Learned estimates of DFT results for materials that may not exist:

[ML-r2SCAN+rVV10] tetragonal LaOCl(001)/β-Ta2N(10-10) junction (remark: this method failed a lab check): ideal work of separation = 1.11 J/m²
[ML-r2SCAN+rVV10] cubic CdSe(100)/cubic BaZrO3(100) junction (remark: this method failed a lab check): ideal work of separation = 0.87 J/m²
[ML-r2SCAN+rVV10] C49 ZrSi2(021)/SiO2(101) (P4_12_12) junction (remark: this method failed a lab check): ideal work of separation = 2.08 J/m²
[ML-r2SCAN+rVV10] β-W(110)/A15 Nb3Au(100) junction (remark: this method failed a lab check): ideal work of separation = 5.80 J/m²
[ML-r2SCAN+rVV10] F-43m ZnTe(110) on P-421m BaSe3(100) (remark: this method failed a lab check): ideal work of separation = 0.49 J/m²
[ML-r2SCAN+rVV10] C15 LuIr2(110)/tetragonal InGaAs2(001) [zincblende (100)] junction (remark: this method failed a lab check): ideal work of separation = 2.64 J/m²
[ML-r2SCAN+rVV10] cubic GeTe(100)/trirutile MgSb2O6(100) junction (remark: this method failed a lab check): ideal work of separation = 0.94 J/m²
[ML-r2SCAN+rVV10] perovskite CaSnO3(010)/orthorhombic Sb2Se3(100) junction (remark: this method failed a lab check): ideal work of separation = 0.60 J/m²
[ML-r2SCAN+rVV10] P6322 Ni3N(0001) on P63/mmc Hf2S(0001) (remark: this method failed a lab check): ideal work of separation = 5.31 J/m²
[ML-r2SCAN+rVV10] CsCl-type HoHg(110)/cubic SrF2(110) junction (remark: this method failed a lab check): ideal work of separation = 1.15 J/m²
[ML-r2SCAN+rVV10] rock-salt ThP(100)/tetragonal Nb5Si3(101) junction (remark: this method failed a lab check): ideal work of separation = 2.49 J/m²
[ML-r2SCAN+rVV10] I4/mmm Sm2O2Te(101) on R-3m NaRhO2(0001) (remark: this method failed a lab check): ideal work of separation = 1.44 J/m²